| formula | functional | remark | Young modulus [GPa] |
|---|---|---|---|
| glassy (CaO)0.5(HfO2)0.5 | ML-r2SCAN+rVV10 | a learned potential made the glass | 102 |